These calculated values have been blurred a little, so none is exact

Task: estimate the approximate HSE06 result for one Zn atom in place of a host Ga atom and substitutional Al on the Ga site on neighbouring sites in wurtzite GaN [P63mc].
Answer: binding energy for Al_Ga(0) + Zn_Ga(0) → Al_Ga–Zn_Ga(0) 0.03 eV

Q: What does approximate HSE06 give for the 1NN complex of a vacancy on the O sublattice with La occupying one Hf site in HfSiO4 [I41/amd]?
A: The neutral-state association energy is 3.69 eV.

Task: estimate the approximate HSE06 result for Al on Hf's site next to Sr on Hf's site in monoclinic HfO2 [P21/c] (remark: the host may rearrange around Al_Hf–Sr_Hf(0); the host may rearrange around Sr_Hf(0)).
Answer: binding energy of the 0 complex 1.58 eV

Q: What does approximate HSE06 give for the Y_Hf substitutional defect as a nearest neighbour of one Y atom in place of a host Hf atom in HfZrO4 [Pc] (an ordered alloy)?
A: The binding energy of the neutral pair is -0.02 eV.

Q: What does approximate HSE06 give for the nearest-neighbour configuration of substitutional Si on the Ga site and a vacant Zn site in InGaZnO4 [P2/m] (an ordered alloy) (remark: the host may rearrange around v_Zn(0))?
A: The binding energy for all-neutral constituents is 2.17 eV.

Q: What does approximate HSE06 give for a complex of a C_N substitution and a H_i interstitial in β-Si3N4?
A: The neutral-state association energy is 4.3 eV.

Q: What does approximate HSE06 give for the Mg-on-Si substitution paired with N occupying one O site at nearest-neighbour distance in alpha-quartz SiO2 [P3221] (remark: Mg_Si–N_O can rearrange into a lower defect)?
A: The fixed-charge binding energy for Mg_Si(-2) + N_O(0) → Mg_Si–N_O(-2) is -0.55 eV.

Q: What does approximate HSE06 give for a vacancy on the Mg site beside N replacing an O atom in rock-salt MgO (remark: N_O–v_Mg can rearrange into a lower defect)?
A: The binding energy with the Fermi level at mid-gap is -0.67 eV.

Q: What does approximate HSE06 give for F on O's site next to In on Ga's site in β-Ga2O3?
A: The binding energy evaluated at the host's own trapped hole's level is -0.09 eV.

Q: What does approximate HSE06 give for substitutional Ti on the In site adjacent to Ga occupying one In site in cubic In2O3?
A: The binding energy at E_F = mid-gap is 0.21 eV.

Q: What does approximate HSE06 give for an As atom occupying a Ge site paired with a N_Ge substitution in germanium?
A: The binding energy (positive if they attract) (Fermi level at the conduction band's bottom) is 1.36 eV.

Q: What does approximate HSE06 give for the Y_La-V_O complex in hexagonal La2O3?
A: The binding energy of the complex formed via Y_La(0) + v_O(+2) → Y_La–v_O(+2) is 0.84 eV.

Q: What does approximate HSE06 give for a vacancy of Al next to interstitial H in theta-Al2O3 [C2/m]?
A: The binding energy of the +1 complex is 0.86 eV.

Q: What does approximate HSE06 give for a complex of the F_O substitutional defect and F occupying one O site at nearest-neighbour separation in rhombohedral perovskite LaAlO3?
A: The pair binding energy for a Fermi level at the conduction band's bottom is -0.18 eV.

Task: estimate the approximate HSE06 result for the B_Ga-Mg_Ga complex in zinc-blende GaAs.
Answer: binding energy for E_F pinned at the valence band's top -0.11 eV

Task: estimate the approximate HSE06 result for substitutional Be on the C sublattice paired with substitutional Ge on the C sublattice in diamond (C).
Answer: binding energy (positive if they attract) (Fermi level at the conduction band's bottom) -1.24 eV